Estimates for ideal, clean interfaces

{"compound": "Re(0001)/CuAl2-type Ta2Si(112)", "method": "ML-predicted r²SCAN+rVV10", "remark": "this method has passed no lab check, and failed one on pairs that react", "work of separation [J m⁻²]": 4.73}